Machine-learning estimates, not calculations

I-42d SiO2(101) on Pnnm CaBr2(110) was studied in surrogate r²SCAN+rVV10, where its work of separation equals 1.51 J/m².